Estimates, from a fitted model

# ML-estimated elastic constant C11 [gigapascals]; ML-estimated volume per atom [Å³]; ML-estimated enthalpy of formation from the elements [eV atom⁻¹]; ML-estimated heat conductivity [W/m·K]; ML-estimated characteristic Debye temperature [K]
O12Sm6W: 232 14.39 -3.5 1.95 396
Cs3BaGaClF7: 49.4 22.3 -3.2 0.69 200
NiN: 316 8.90 0.13 42.1 523
CrIO3: 144 14.25 -1.3 2.92 318
H3In (R-3c, #167): 33.8 13.96 0.33 6.8 231
Cu3Eu2Ge3O12 (Ia-3d, #230): 220 12.24 -2.1 4.27 415
Ir3Zn2F16: 48.9 12.91 -1.9 2.27 233
Mg0.9Cr0.1Br2: 52 26.9 -1.7 1.61 194
Dy2Ge2S7: 88 23.0 -1.3 1.45 271
Ti3Hf2Yb2Ge3O19: 297 11.45 -3.1 3.31 484
LaSb12W4 (Im-3): 172 23.8 -0.13 2.78 257
Ni0.56Mn0.44: 184 12.36 -0.16 42.9 407
Au4Ni: 205 15.68 0.03 101 190
Rb2LiBiBr6: 29.7 34.1 -1.4 0.297 140
Mn2Ta2Ge4C: 261 14.13 -0.27 8.3 362
Pd0.18Ni0.82: 246 11.69 -0.03 129 404